ML estimates for real and hypothetical materials (not first-principles results):

RbLu2F7 (space group C2/c) was studied in ML-r2SCAN shifted to the HSE06 gap, where its optical absorption edge at 1 μm⁻¹ (direct transitions only) equals 9.20 eV.